Machine-learning estimates, not calculations

Ta5Si3(110) on a V3Sb(110) substrate
functional: ML-estimated r2SCAN+rVV10
work of separation: 5.22 J/m²

Zr(0001) on B-ended TaB2(0001) (aluminium diboride structure)
functional: ML-estimated r2SCAN+rVV10
remark: this method has passed no lab check, and failed one on pairs that react
work of separation: 6.55 J/m²

ZnGa2O4(111) on a MgBe2N2(0001) substrate
functional: ML-estimated r2SCAN+rVV10
work of separation: 2.65 J/m²

Cu(100) on an InS(010) substrate
functional: ML-estimated r2SCAN+rVV10
remark: this method failed a lab check: work of separation
work of separation: 1.75 J/m²

Pm-3n Nb3Sn(110) on Pm-3m Sr3BiN(110)
functional: ML-estimated r2SCAN+rVV10
remark: this method failed a lab check: work of separation
work of separation: 2.35 J/m²

interface between Pd(001) and α-silicon nitride-type Si3N4(0001)
functional: ML-estimated r2SCAN+rVV10
remark: this method failed its lab check
work of separation: 2.14 J/m²

LaZn5(11-21) on a KPrTe2(10-14) substrate
functional: ML-estimated r2SCAN+rVV10
remark: this method failed a lab check: work of separation
work of separation: 0.94 J/m²

rhombohedral LaAlO3(01-12) on a CuCl(100) substrate
functional: ML-estimated r2SCAN+rVV10
work of separation: 1.54 J/m²

PtGe(101) on a hexagonal BN(0001) substrate
functional: ML-estimated r2SCAN+rVV10
remark: this method failed a lab check: work of separation
work of separation: 0.36 J/m²

interface between La(111) and NbN(001)
functional: ML-estimated r2SCAN+rVV10
remark: this method has passed no lab check, and failed one on pairs that react
work of separation: 2.32 J/m²

Na(110) on a MgMoN2(10-10) substrate
functional: ML-estimated r2SCAN+rVV10
remark: this method failed a lab check: work of separation
work of separation: 0.94 J/m²

DyH2(111) on an InTe(110) substrate
functional: ML-estimated r2SCAN+rVV10
work of separation: 1.22 J/m²

interface between CuAu(101) and polar orthorhombic hafnia-type HfO2(210)
functional: ML-estimated r2SCAN+rVV10
remark: this method failed a lab check: a work of adhesion's change between two substrates
work of separation: 1.03 J/m²

Ni3N(11-21) on a CuAu(101) substrate
functional: ML-estimated r2SCAN+rVV10
work of separation: 3.09 J/m²

YNi2(110) on a TaSb2(10-1) substrate
functional: ML-estimated r2SCAN+rVV10
work of separation: 2.41 J/m²

P-6m2 ZrTe(10-10) on Fm-3m Co(111)
functional: ML-estimated r2SCAN+rVV10
work of separation: 1.48 J/m²

Y3Ge5(001) on a Cu2HgSiTe4(001) substrate
functional: ML-estimated r2SCAN+rVV10
remark: this method failed a lab check: work of separation
work of separation: 0.86 J/m²

BaNbO3(100) on a LiCl(100) substrate
functional: ML-estimated r2SCAN+rVV10
remark: this method failed a lab check: work of separation
work of separation: 0.83 J/m²

Al3Sc(111) on YTaO4(010) (M′-fergusonite structure)
functional: ML-estimated r2SCAN+rVV10
remark: this method failed a lab check: a work of adhesion's change between two substrates
work of separation: 0.97 J/m²

In(101) on a Ti6O(0001) substrate
functional: ML-estimated r2SCAN+rVV10
work of separation: 2.8 J/m²

MgPd(110) on a cubic ZnS(110) substrate
functional: ML-estimated r2SCAN+rVV10
remark: this method failed a lab check: work of separation
work of separation: 1.15 J/m²

Pm-3m CoGa(110) on Pm-3m Cu3Au(100)
functional: ML-estimated r2SCAN+rVV10
work of separation: 3.32 J/m²

FeRh(110) on a hexagonal MoTe2(0001) substrate
functional: ML-estimated r2SCAN+rVV10
remark: this method failed a lab check: work of separation
work of separation: 1.17 J/m²

Ta5Ge3(110) on a BaI2(101) substrate
functional: ML-estimated r2SCAN+rVV10
remark: this method failed a lab check: work of separation
work of separation: 0.86 J/m²

Hf(0001) on an IrSi(010) substrate
functional: ML-estimated r2SCAN+rVV10
work of separation: 5.27 J/m²

HfGe2(001) on a LaCrO3(001) substrate
functional: ML-estimated r2SCAN+rVV10
remark: this method failed a lab check: work of separation
work of separation: 1.63 J/m²

PtCoO2(01-12) on an Au(110) substrate
functional: ML-estimated r2SCAN+rVV10
work of separation: 1.72 J/m²

interface between Os(0001) and Li3PO4(110)
functional: ML-estimated r2SCAN+rVV10
remark: this method failed a lab check: a work of adhesion's change between two substrates
work of separation: 0.79 J/m²

BaNb4O6(001) on a Zr2Si(001) substrate
functional: ML-estimated r2SCAN+rVV10
work of separation: 2.88 J/m²

Li(100) on a Mg2Sn(111) substrate
functional: ML-estimated r2SCAN+rVV10
remark: this method failed a lab check: work of separation
work of separation: 1.07 J/m²

I-4 Ni3P(101) on R-3 MgTiO3(0001)
functional: ML-estimated r2SCAN+rVV10
remark: this method failed a lab check: work of separation
work of separation: 1.14 J/m²

NaBr(110) on a ZnAl2S4(110) substrate
functional: ML-estimated r2SCAN+rVV10
work of separation: 0.33 J/m²